Machine-learning estimates, not calculations

tetragonal SrTiO3, Al_Sr-W_Ti pair by ML-predicted HSE06 → stabilization energy of the pair in Al_Sr(0) + W_Ti(0) → Al_Sr–W_Ti(0) 0.05 eV
SiGe, ordered as zinc blende (the real alloy is random), complex of Cu in place of one Ge atom and an extra, interstitial N atom by ML-estimated HSE06 → association energy for Cu_Ge(-1) + N_i(-1) → Cu_Ge–N_i(-2) 0.94 eV
HfZrO4 [Pc], complex of Ti occupying one Hf site and the Fe-on-Hf substitution at nearest-neighbour separation, an ordered alloy by ML-predicted HSE06 → binding energy evaluated at the host's own trapped hole's level -0.01 eV
zinc-blende InP [F-43m], N on P's site next to Si on In's site by ML-HSE06 → binding energy of the complex formed via N_P(0) + Si_In(+1) → N_P–Si_In(+1) -0.09 eV
α-GaN, interstitial H beside Cu substituting for Ga by ML-estimated HSE06 → binding energy (positive if they attract) (Cu_Ga(-2) + H_i(+1) → Cu_Ga–H_i(-1)) 2.21 eV
C [Fd-3m], V_C-N_i complex by ML-predicted HSE06 → binding energy (attraction positive) for v_C(+1) + N_i(+1) → v_C–N_i(+2) 5.91 eV
monoclinic ZrO2, nearest-neighbor pair of an O_i interstitial and a Be_Zr substitution by ML-HSE06 → complex binding energy with E_F at the conduction band's bottom -0.22 eV
2H-WSe2 [P63/mmc], complex of a single La atom replacing W and P on the Se sublattice at nearest-neighbour separation by estimated HSE06 → energy lowering upon pairing, La_W(+1) + P_Se(0) → La_W–P_Se(+1) 0.88 eV
h-BN [P63/mmc], complex of a N_B substitution and a Sc atom occupying a B site by ML-estimated HSE06 → binding energy (positive if they attract) (between neutral defects) 1.02 eV
CuAu-type InGaAs2, complex of a single Na atom replacing Ga and a single Na interstitial at nearest-neighbour separation, an ordered alloy by ML-HSE06 → neutral-state association energy 1.17 eV
α-quartz SiO2, extra, interstitial Cu atom next to a Na atom at an interstitial site by ML-estimated HSE06 → pair binding energy for a Fermi level at the valence band's top -1.44 eV
ferroelectric orthorhombic HfO2, P_Hf-Ta_Hf pair by ML-estimated HSE06 → association energy for P_Hf(-3) + Ta_Hf(-1) → P_Hf–Ta_Hf(-4) 0.2 eV
hexagonal GeO2, P on Ge's site next to Zn on Ge's site by ML-estimated HSE06 → binding energy (positive if they attract) (P_Ge(+1) + Zn_Ge(0) → P_Ge–Zn_Ge(+1)) 0.71 eV
rhombohedral LaAlO3, nearest-neighbor pair of an extra, interstitial Cl atom and a Se atom occupying an O site by ML-predicted HSE06 → complex binding energy for total charge +3 0.54 eV
zinc-blende GaAs, nearest-neighbor pair of P at an As site and F substituting for As by ML-HSE06 → complex binding energy, F_As(0) + P_As(0) → F_As–P_As(0) 0.34 eV
diamond cubic Si [Fd-3m], interstitial Mn paired with the Li interstitial at nearest-neighbour distance by ML-estimated HSE06 → binding energy associated with Li_i(+1) + Mn_i(0) → Li_i–Mn_i(+1) 0.3 eV
4H-SiC [P63mc], Be_Si-N_i pair by estimated HSE06 → binding energy (positive if they attract) (Be_Si(-2) + N_i(0) → Be_Si–N_i(-2)) 0.95 eV
crystalline InGaZnO4, with Ga and Zn ordered in rows, Zn on Ga's site next to interstitial Be by ML-HSE06 → reaction energy gain for Zn_Ga(-1) + Be_i(+2) → Zn_Ga–Be_i(+1) 1.17 eV
bixbyite In2O3, interstitial H immediately neighbouring S on the O sublattice by surrogate HSE06 → binding energy at E_F = the conduction band's bottom 0.15 eV
β-Si3N4, As in place of one Si atom paired with Ge at a Si site by estimated HSE06 → fixed-charge binding energy for As_Si(-1) + Ge_Si(0) → As_Si–Ge_Si(-1) 0.08 eV
2H-WS2, B substituting for W and interstitial Mn side by side by ML-predicted HSE06 → pair binding energy for a Fermi level at the valence band's top 2.04 eV
wurtzite AlN, first-neighbour pair formed by substitutional Ca on the Al site and substitutional Ta on the Al site by surrogate HSE06 → pair binding energy for a Fermi level at the valence band's top -0.09 eV
α-Al2O3 [R-3c], B on Al's site next to interstitial vanadium (V, which isn't a vacancy) by ML-estimated HSE06 → binding energy for B_Al[0] + vanadium_i[0] ⇌ (B_Al–vanadium_i)[0] (energy released on pairing) 1.98 eV
β-Ga2O3, complex of a single Si atom replacing Ga and the Mo_Ga substitutional defect at nearest-neighbour separation by surrogate HSE06 → binding energy (positive if they attract) (Mo_Ga(0) + Si_Ga(+1) → Mo_Ga–Si_Ga(+1)) 0 eV